{"formula": "AlGaN (Al content 6.25%)/InGaN (In content 12.5%) heterojunction grown on GaN(0001)", "xc": "ML-HSE06+SOC", "remark": "this method failed a lab check", "VBO (first layer relative to the second layer) [eV]": -0.2}
{"formula": "monoclinic Ba3P14(011)/orthorhombic BaPbO3(001) heterojunction", "xc": "ML-r²SCAN+rVV10 with HSE06 band edges", "VBO (film relative to the substrate) [eV]": 0.6}
{"formula": "CaGd2PdO5", "sg": "P4/mbm", "case": "(221) facet, from the bulk band edges", "xc": "ML-HSE06", "ionisation energy [eV]": 5.6}
{"formula": "CuCd/Al2O3", "xc": "ML-r2SCAN", "remark": "a learned potential made the glass; this method failed a lab check", "eWF [eV]": 3.9}
{"formula": "Ga–As–Sb–Se glass (7 at.% Ga, 12 at.% As, 20 at.% Sb and 61 at.% Se)", "xc": "ML-r²SCAN+D3", "remark": "a learned potential made the glass", "formation energy per atom (ΔEf) [eV atom⁻¹]": -0.2}
{"formula": "GaMgRhIr", "sg": "F-43m", "xc": "ML-r2SCAN", "heat of formation [eV atom⁻¹]": -0.6}
{"formula": "CaLaIn2", "sg": "Cmcm", "xc": "ML-r2SCAN", "electrical resistivity at 300 K [micro-ohm cm]": 70}
{"formula": "AcBr3", "sg": "R-3c", "case": "(12-32) facet", "xc": "ML-r²SCAN+rVV10", "ionisation energy [eV]": 7.3}
{"formula": "interface between TaIr3 and 6H-SiC(0001)", "xc": "ML-r²SCAN with HSE06 band edges", "remark": "this method failed a lab check", "electron injection barrier [eV]": 1.6}
{"formula": "2L-SnTiS6", "xc": "ML-r²SCAN+rVV10", "remark": "this method failed a lab check", "ideal work of separation [J/m²]": 0.30}
{"formula": "Cu2TeCl6", "sg": "R-3", "xc": "ML-r²SCAN+rVV10", "CBM effective mass [m_e]": 1.3}
{"formula": "Ge–Si–Te–Se glass (22 at.% Ge, 18 at.% Si, 33 at.% Te and 27 at.% Se)", "xc": "ML-HSE06", "remark": "a learned potential made the glass", "predicted band gap Eg excluding band-tail states [eV]": 1.8}
{"formula": "BiHgF8", "sg": "P21/m", "xc": "ML-HSE06", "predicted VBM–CBM gap [eV]": 2.5}
{"formula": "interface between AuIn2 and GaSb(110)", "xc": "ML-r2SCAN", "interface energy [J/m²]": 0.6}
{"formula": "H3C4SN", "sg": "Pmma", "case": "(211) facet", "xc": "ML-r²SCAN+rVV10", "ionisation energy [eV]": 5.5}
{"formula": "Mg4V3Fe3O16", "sg": "Pna21", "xc": "ML-r²SCAN+U", "remark": "without LO-TO splitting", "top zone-centre optical mode [1/cm]": 928}
{"formula": "tetragonal SnO(001)/tetragonal InGaAs2(100) [zincblende (110)]", "xc": "ML-r²SCAN+rVV10", "remark": "this method failed a lab check", "work of separation W_sep [J/m²]": 0.4}
{"formula": "TbPrRh2Se3O3", "sg": "P-1", "case": "at 300 K", "xc": "ML-r2SCAN", "phonon thermal conductivity of the isotopically pure crystal [W m⁻¹ K⁻¹]": 5}
{"formula": "BaAg6In4", "sg": "P-6", "xc": "ML-r2SCAN", "G-modulus [GPa]": 17}
{"formula": "Mg3WN4", "sg": "I-43m", "case": "chlorine interstitial", "xc": "an ML model of the study of a defect (r²SCAN, against HSE06's band edges)", "remark": "further charges may be stable", "defect formation energy for a midgap Fermi level, minimized over the allowed atomic chemical potentials [eV]": 8.1}
{"formula": "largely disordered AlCd on amorphous HfO2 with 7 O/nm² between them", "xc": "ML-r2SCAN", "remark": "a learned potential made the glass; this method failed a lab check", "eWF [eV]": 3.8}
{"formula": "Sr4ZrPtSe4S4", "sg": "Cmmm", "xc": "ML-HSE06", "high-frequency relative permittivity": 6.7}
{"formula": "MnZrSb2O8", "sg": "Cmmm", "xc": "ML-r²SCAN+U", "remark": "without LO-TO splitting", "top zone-centre optical mode [1/cm]": 767}
{"formula": "KLaTe2", "sg": "R-3m", "case": "tellurium-site bromine", "xc": "ML-HSE06", "remark": "further charges may be stable", "(+/0) charge transition level above the VBM [eV]": 2.2}
{"formula": "face-centered cubic Au", "case": "dilute solid solution of silicon", "xc": "ML-r2SCAN", "ΔH_sol (elemental solute reference) [eV]": 1.0}
{"formula": "RaSe", "sg": "Fm-3m", "xc": "ML-r2SCAN", "G-modulus [GPa]": 20}
{"formula": "K2HfGe3O9", "sg": "P63/m", "case": "hafnium-site niobium", "xc": "ML-DD-RSH-CAM", "remark": "further charges may be stable", "(+/0) charge transition level above the VBM [eV]": 5.4}
{"formula": "amorphous Si89B7Al4 oxide", "xc": "ML-r²SCAN with HSE06's shift", "remark": "a learned potential made the glass; this method failed a lab check", "predicted optical band gap (Tauc) [eV]": 7.9}
{"formula": "Ir(001) on Li3PO4(010) (lithiophosphate structure)", "xc": "ML-r²SCAN+rVV10", "remark": "this method failed a lab check", "work of separation W_sep [J/m²]": 0.8}
{"formula": "SrAuSbAs2", "sg": "P4/nmm", "xc": "ML-r2SCAN", "free-carrier plasma frequency [eV]": 5.1}
{"formula": "TaAgGa2", "sg": "P4/mmm", "case": "(111) facet", "xc": "ML-PBEsol", "work function Φ [eV]": 4.7}
{"formula": "Zr0.37Nb0.34Hf0.2Y0.09Ox glass", "xc": "ML-r2SCAN", "remark": "a learned potential made the glass", "zero-frequency dielectric constant": 22}